Machine-learning estimates, not calculations

Formula & Method & Interfacial work of separation [J/m²] \\
\hline
P6/mmm LaGa2(10-11) on Fm-3m TbAs(100) & ML-estimated r²SCAN+rVV10 & 1.34 \\
cubic Ca$_{3}$SnO(110)/rhombohedral Ba$_{3}$Nb$_{2}$O$_{8}$(01$\bar{1}$2) interface & ML-estimated r²SCAN+rVV10 & 0.71 \\